Within ML-r2SCAN+rVV10, C13H11CdCl2NO5 in P21 is found to have a hole mass of 8.1 m_e.
Within ML-r2SCAN, GaAl2Sb3O12 in C2/m, #12 is found to have a hole mass of 1.96 m_e.
Be2CeKH8 in R-3m, #166 was studied in ML-r2SCAN, where its hole mass equals 23.4 m_e.
Within ML-r2SCAN+rVV10, ErSeCl in Pmmn, #59 is found to have a hole mass of 0.64 m_e.
CsGe2N7O6 in P-1, #2 was studied in ML-r2SCAN, where its hole mass equals 19.0 m_e.
BaH2SiSb4O14 in P-1, #2 was studied in ML-r2SCAN, where its hole mass equals 6.4 m_e.
ZnYAsS in P4/nmm, #129 was studied in ML-r2SCAN, where its hole mass equals 0.39 m_e.
BiCsO2 in P21/m, #11 was studied in ML-r2SCAN+rVV10, where its hole mass equals 2.80 m_e.